ML-HSE06+SOC gives the Ge–In<sub>0.75</sub>Al<sub>0.25</sub>P heterointerface, (001) orientation, at the in-plane lattice constant of GaAs a predicted bandgap of Ge of 0.72 eV.
ML-DFT-r2SCAN predicts that Co<sub>8</sub>Sn<sub>2</sub>B<sub>3</sub> (Pmmn) has a B of 191 GPa.